Estimates for ideal, clean interfaces

ML-r2SCAN+rVV10 gives the α-Ga(001)/tetragonal copper zinc germanium sulfide (001) interface (remark: this method failed a lab check: work of separation) an interface separation energy of 0.8 J/m^2.